Estimates, from a fitted model

For each compound: ML-estimated band gap [electron-volts]; ML-estimated modulus of elasticity [GPa]; ML-estimated thermal conductivity k [W m⁻¹ K⁻¹]; ML-estimated Debye θ [kelvins]; ML-estimated dielectric constant ε_∞
Bi2Te1.4S1.6: 0.25 48 0.9 180 21.8
YIr2ClO4: 1.89 110 5.5 280 5.6
SrZrGe2O7: 5.26 120 2.4 430 3.25
La1.94Sc0.06O3: 5.41 120 2.9 360 4.01
Hg2SiSe4: 1.61 46 0.62 170 8.4
CuCs6S4: 2.29 20 0.57 130 3.59
hexagonal ScTlSe0.08S1.92 (space group No. 194): 1.50 74 1.3 250 7.7
Er2SrS4: 2.98 90 2.0 280 5.4
In0.06B0.94N: 4.78 300 31 1000 3.92
KLaO3: 4.06 74 1.9 310 3.37
K2Mg3S4: 4.33 47 2.4 330 3.68
Mg0.75Sr2.25Sb2: 1.22 54 1.3 230 8.6
Ge0.3Sn0.7O2: 3.87 280 37 590 3.92
cubic CaLiH3 (space group No. 221): 3.80 110 6.9 760 4.53
Zr0.94Hf0.06O2: 5.28 250 5.4 570 4.83
ZnZrN2: 2.52 230 7.4 490 7.4
Rb4PbF6: 5.65 29 0.64 190 2.26
Ge0.1Ca0.9Se (space group Fm-3m): 3.07 80 2.6 310 5.6
CsZn0.1W1.9O6: 3.26 100 1.8 290 4.17
Lu2CCl1.99Br0.01: 1.16 66 4.4 240 6.3
Bi2CrBr2O11: 2.68 50 1.1 240 4.54
ZnIn2As2: 0.58 71 2.2 230 15.2
AlNbBa2O6: 3.85 260 3.9 520 4.41
ZnIn2Se1.34Te2.66: 1.50 46 1.7 190 7.8
CuGa0.29Cr0.71O2: 2.94 150 3.8 460 5.7
Cu3IRb6Se10: 1.29 24 0.52 160 5.00
CuCdCeTe3: 1.11 49 1.0 180 10.0
Ge2.25Si0.75N4: 3.79 290 22 690 4.63
Na0.25Li0.75Dy3Cl2S4: 3.12 68 1.3 260 4.96
Zn4SBr6: 4.10 28 1.0 170 3.65
VCuCs2S4: 1.80 25 1.0 180 4.57
Al0.71Fe1.29O3: 2.19 230 9 670 4.62